Machine-learning estimates, not calculations

Compound  Theory  Remark  Result
Rh(111) on SnO2(110) (rutile structure)  surrogate r2SCAN+rVV10  this method failed a lab check: a work of adhesion's change between two substrates  work of interfacial separation per unit area 1.8 J/m^2
orthorhombic ScAlO3(001) on a rhombohedral B(11-20) substrate  surrogate r2SCAN+rVV10  -  interface separation energy 2.1 J/m^2
hexagonal PtSn(10-10) on a tetragonal Ag2ZnSnS4(103) substrate  surrogate r2SCAN+rVV10  this method failed a lab check: work of separation  interface separation energy 1 J/m^2
monoclinic MoO2(100) on a hexagonal Cr2AlC(0001) substrate  surrogate r2SCAN+rVV10  -  interface separation energy 3 J/m^2
cubic NbRh3(100) on an orthorhombic ZrGeTe4(010) substrate  surrogate r2SCAN+rVV10  this method failed a lab check: work of separation  interface separation energy 2.5 J/m^2
hexagonal MoP(0001) on a cubic Cu(100) substrate  surrogate r2SCAN+rVV10  -  interface separation energy 4 J/m^2
tetragonal NbIr(100) on an orthorhombic CaAg(010) substrate  surrogate r2SCAN+rVV10  -  interface separation energy 3 J/m^2
cubic HfRu(111) on a cubic GaAs(111)B substrate  surrogate r2SCAN+rVV10  this method failed a lab check: work of separation  interface separation energy 3.4 J/m^2
cubic Al(111) on an orthorhombic FeB(110) substrate  surrogate r2SCAN+rVV10  -  interface separation energy 3 J/m^2
tetragonal MoO2(100) on a rhombohedral AgScO2(0001) substrate  surrogate r2SCAN+rVV10  this method failed a lab check: work of separation  interface separation energy 1 J/m^2
SiO2(001) (P41212) on a tetragonal Sr4As2O(001) substrate  surrogate r2SCAN+rVV10  -  interface separation energy 2.9 J/m^2
I4/m Nb21S8(100) on P63/mmc InGaO3(0001)  surrogate r2SCAN+rVV10  this method failed a lab check: work of separation  interface separation energy 2.7 J/m^2
cubic PrMg(111) on a TiSi2(001) (Fddd) substrate  surrogate r2SCAN+rVV10  -  interface separation energy 2.4 J/m^2
Al3Sc(111) on B-ended ZrB2(0001) (aluminium diboride structure)  surrogate r2SCAN+rVV10  this method has passed no lab check, and failed one on pairs that react  work of interfacial separation per unit area 3.9 J/m^2
cubic Al(110) on a cubic Mo(111) substrate  surrogate r2SCAN+rVV10  -  interface separation energy 4.5 J/m^2
trigonal SiTe2(01-11) on a cubic Li2Se(111) substrate  surrogate r2SCAN+rVV10  this method failed a lab check: work of separation  interface separation energy 0.2 J/m^2
cubic TbZn(111) on a cubic PaN(100) substrate  surrogate r2SCAN+rVV10  -  interface separation energy 2.3 J/m^2
hexagonal Re(10-10) on a tetragonal MgSb2O6(100) substrate  surrogate r2SCAN+rVV10  this method failed a lab check: work of separation  interface separation energy 3.1 J/m^2
cubic YAg(110) on a rhombohedral Ni3S2(10-11) substrate  surrogate r2SCAN+rVV10  -  interface separation energy 2.5 J/m^2
P63/mmc C(0001) on P6/mmm YGa2(10-11)  surrogate r2SCAN+rVV10  -  interface separation energy 0.3 J/m^2
cubic SrPd2(111) on a cubic BP(111)B substrate  surrogate r2SCAN+rVV10  this method failed a lab check: work of separation  interface separation energy 2.2 J/m^2
Pm-3n Cr3Si(110) on Fm-3m NdSb(100)  surrogate r2SCAN+rVV10  -  interface separation energy 2.7 J/m^2
Pnma SnSe(100) on Fm-3m LiF(100)  surrogate r2SCAN+rVV10  -  interface separation energy 0.3 J/m^2
orthorhombic Pd7Se4(100) on an orthorhombic NaMgF3(010) substrate  surrogate r2SCAN+rVV10  this method failed a lab check: work of separation  interface separation energy 0.5 J/m^2
orthorhombic CrB4(100) on a tetragonal AlGaAs2(001) [zincblende (100)] substrate  surrogate r2SCAN+rVV10  this method failed a lab check: work of separation  interface separation energy 3.2 J/m^2
P4/mmm MnGa(001) on Pmmn RuB2(100)  surrogate r2SCAN+rVV10  -  interface separation energy 4 J/m^2
cubic V(110) on a cubic YPt2(111) substrate  surrogate r2SCAN+rVV10  -  interface separation energy 4.9 J/m^2
cubic FeCo(110) on an orthorhombic FeAs2(010) substrate  surrogate r2SCAN+rVV10  this method failed a lab check: work of separation  interface separation energy 2.6 J/m^2
hexagonal AuSn(0001) on an orthorhombic NaMgF3(001) substrate  surrogate r2SCAN+rVV10  this method failed a lab check: work of separation  interface separation energy 0.3 J/m^2
orthorhombic Ag3Sn(100) on a monoclinic Ba2TiO4(001) substrate  surrogate r2SCAN+rVV10  this method failed a lab check: work of separation  interface separation energy 0.7 J/m^2
tetragonal CoSn2(110) on a cubic SrHg(100) substrate  surrogate r2SCAN+rVV10  -  interface separation energy 2 J/m^2
orthorhombic AlGaN2(010) [wurtzite (10-10)] on an orthorhombic Ca2Sn(100) substrate  surrogate r2SCAN+rVV10  -  interface separation energy 1.7 J/m^2